Estimates from a network trained on simulations for possibly hypothetical materials.

- GePd2Pt9 (P4/mmm): ML-r2SCAN meta-GGA cohesive energy with spin-orbit coupling 4.97 eV/atom